# Machine-learning estimates for real and hypothetical materials (not first-principles results)

[ML-r2SCAN and r2SCAN+rVV10] InAg4Te2O7F in P4/nmm: static ε_r = 13.2
[ML-r2SCANh] MnOs2O8 (manganese osmium oxide) in P-1: static ε_r = 19.4
[ML-DFT (r2SCAN)] lithium indium molybdate in C2/c: static ε_r = 15.9
[ML-r2SCAN+U+rVV10 and HSE06] Ac2MgHfSe6 (actinium magnesium hafnium selenide) in P2_1/c: static ε_r = 21.2
[ML-DFT (r2SCAN)] Sr2(PO4)Cl in Pbcm: static ε_r = 8.7
[ML-r2SCANh] Cs2SrPb(CO3)TeF2 in P-6m2: static ε_r = 11.9
[ML-r2SCAN+U, with HSE06's ε∞] LaGd7Mo12S48 (lanthanum gadolinium molybdenum sulfide) in P-1: static ε_r = 10.1
[ML-DFT (r2SCAN)] Ag5VO4F2 in Amm2: static ε_r = 12.1
[ML-r2SCAN+U and HSE06] La2ZrO5 (lanthanum zirconium oxide) in Pmmn: static ε_r = 19.2
[ML-r2SCANh] TlMnIO6 in Pbcn: static ε_r = 13.2
[ML-r2SCAN and r2SCAN+rVV10] Cs3P7 (cesium phosphide) in R3: static ε_r = 6.46
[ML-r2SCANh] ordered Hg0.2Zn0.8SiAs2 in P1: static ε_r = 12.7